Properties predicted by machine learning for possibly hypothetical materials:

- Cr2NbAs4S2 (No. 156): ML-r2SCAN+rVV10 plasma frequency along the direction where it is highest 2.4 eV
- Ba3SrCa2Mo2O12 (No. 115): ML-HSE06 sub-gap reflectivity R 0.12
- Sc4Rh2FeIn (No. 166): ML-r2SCAN Re(ε) at 633 nm 0
- C18H16FNO (No. 107), at a temperature of 300 K: ML-r2SCAN+rVV10 κL at 100 nm grain size 1.4 W/m-K
- Na2BaSiO4 (No. 62), at a temperature of 300 K: ML-r2SCAN c-axis lattice thermal conductivity 1.5 W/m-K
- C22H32N12O10Zn (No. 2): ML-r2SCAN+rVV10 density-of-states mass md* for holes 9 mₑ
- LaSBr (No. 62): ML-r2SCAN+rVV10 me*[001] 1.3 mₑ
- TaCo7 (No. 139): ML-r2SCAN μ0M 1.34 T